Estimates, from a fitted model

ML-estimated bulk modulus [gigapascals]:
SiSn2Ni is 98
CaCd2Bi2 is 41.2
CsSr3NbO6 is 77
Tb2Ir2S7 (#227) is 114
VNi10Ge5 (I4/mcm) is 179
Ba2O is 15.9
LuCuB4 (#55) is 183
Ba2SrCu2(BiO4)2 is 68
CaGa2(SiO4)2 is 86
Co0.58Mn0.42 is 141
Ba4NdB3O10 (Cm) is 77
Fe2.19Ge0.81O4 is 160
GdCoGa4 is 97
NaCrTe0.05S1.95 is 63
SmZrB2 (#62) is 124
Sr3Sb2 is 34.6
LaB2Rh2N (#139) is 201
CrZnH2O5 is 45.3
Sr0.975Al0.102Si0.8759Ti0.0461O2.974 (#62) is 98
Sr3Tl2Se3S is 35.2
Sc4Bi2Se9 is 52
Mg0.98Sc0.02O2H2 is 41.6
YFe7P8 is 169
LaTe0.05S0.95 is 88
Lu2EuS4 is 73
Hf14VS7 is 145
K3Ba2MgP3 is 29.6
CdH3BrO5 is 27.5
BaZn3Ti4O12 is 161
Zn2Ge is 71
Gd3V5S9 is 91
PbMnO3 is 91